A fitted model's guesses for real and hypothetical materials (not first-principles results):

Q: What does ML-r2SCAN give for rhombohedral GdGaO3 [No. 167] (300 K)?
A: The lattice contribution to thermal conductivity in the isotopically pure limit is 3.02 W/m-K.

Task: estimate the ML-r²SCAN+rVV10 result for orthorhombic HgBeTe2 [No. 33].
Answer: κL (avg., isotopically pure, 300 K, r2SCAN-BTE) 1.50 W/m-K

Q: What does ML-r²SCAN+rVV10 give for orthorhombic Si2BP [No. 33]?
A: The κL (avg., isotopically pure, 300 K, r2SCAN-BTE) is 132 W/m-K.

Q: What does ML-r2SCAN give for trigonal CaPtGeO6 [No. 163] (300 K)?
A: The lattice contribution to thermal conductivity in the isotopically pure limit is 8.5 W/m-K.